crystal; space group; theory; estimated band-gap energy [eV]
Ba6SbO2I3; #12; ML-hybrid DFT (HSE06); 0.00
ZnGa2Te2Se2; #82; ML-HSEsol; 2.04
TiV2WO10; #7; ML-hybrid DFT (HSE06); 3.22
ZrSi31C32; #215; ML-DD-r2SCANH; 2.60
CuCa14ZnO16; #123; ML-hybrid DFT (HSE06); 2.65
Li8InAs7Se8S8; #1; ML-HSEsol; 1.84
Ag2PbAl2O6; #12; ML-HSE06 with spin-orbit coupling; 2.18
Mg2CdV2O8; #14; ML-hybrid DFT (HSE06); 4.77
ordered Mg0.5Hg0.5Te0.125Se0.75S0.125; #4; ML-hybrid DFT (HSE06); 1.67
Mn2SeI2; R-3m; ML-hybrid DFT (HSE06); 2.41
Be6Zn12Si3N16; #2; ML-hybrid DFT (HSE06); 2.93
K2NaNbO4; I-4; ML-hybrid DFT (HSE06); 5.65
Si2BAs; #122; ML-evGW0; 0.86
Sn(NO3)2; P213; ML-hybrid DFT (HSE06); 4.55
Cs4Rb2CuF8; I4/mmm; ML-hybrid DFT (HSE06); 4.09
K9LiVGa7O18; #61; ML-hybrid DFT (HSE06); 4.41